These calculated values have been blurred a little, so none is exact

approximate HSE06 gives a single Na interstitial directly beside Zr occupying one Si site in α-quartz SiO2 (P3221) a binding energy, neutral complex from neutral partners of 1.08 eV.